Surrogate-model predictions

formula	symmetry	system	theory	result
m-zirconia	-	Ta_Zr–Zn_Zr pair	ML-predicted DFT-HSE06	pairing energy (energy cost of separating the pair) for Ta_Zr^{1+} + Zn_Zr^{1+} → (Ta_Zr-Zn_Zr)^{2+} 0.03 eV
beta-Ga2O3	C2/m	Cu on Ga's site next to La on Ga's site	surrogate DFT-HSE06	pairing energy (energy cost of separating the pair) for Cu_Ga^{1+} + La_Ga^{1+} → (Cu_Ga-La_Ga)^{2+} 0.33 eV
β-silicon nitride	P6_3/m	Ga_N–Be_i pair	ML-estimated DFT-HSE06	pairing energy (energy cost of separating the pair) for Ga_N^{0} + Be_i^{0} → (Ga_N-Be_i)^{0} 2.41 eV
wurtzite aluminum nitride	-	Be_Al–Si_N pair	surrogate DFT-HSE06	pairing energy (energy cost of separating the pair) for EF = Ev + Eg/2 0.67 eV